Estimated by a model fitted to DFT

crystal & theory & remark & work of separation [J/m²] \\
\hline
MgPd(111) on top of MgAu(100) & estimated r2SCAN+rVV10 & - & 2.53 \\
TbZn(110) on top of Co2FeSi(110) & estimated r2SCAN+rVV10 & - & 3.07 \\
Cr(110) on top of Ta6S(100) & estimated r2SCAN+rVV10 & - & 3.5 \\
Cr3C(001) on top of HfB2(0001) & estimated r2SCAN+rVV10 & - & 6.54 \\
SrGa4(101) on top of GaAs(100) & estimated r2SCAN+rVV10 & this method failed a lab check: work of separation & 1.45 \\
Rh(111)/B-terminated MgB2(0001) (aluminium diboride type) & estimated r2SCAN+rVV10 & this method has passed no lab check, and failed one on pairs that react & 5.35 \\
Ir(111)/MgGa2O4(001) (spinel type) & estimated r2SCAN+rVV10 & this method failed a lab check: a work of adhesion's change between two substrates & 1.08 \\
ThNi2(10-11) on top of SrCO3(101) & estimated r2SCAN+rVV10 & this method failed a lab check: work of separation & 0.96 \\
P63/mcm Zr5Si3(10-10) on I4/mmm NbPd3(001) & estimated r2SCAN+rVV10 & - & 4.68 \\
TbZn(110) on top of ZnGa2O4(110) & estimated r2SCAN+rVV10 & this method failed a lab check: work of separation & 2.78 \\
Sr2Ru3O10(100) on top of hexagonal GaN(0001)A & estimated r2SCAN+rVV10 & this method failed a lab check: work of separation & 1.74 \\
Ta(111) on top of MgI2(0001) & estimated r2SCAN+rVV10 & this method failed a lab check: work of separation & 0.47 \\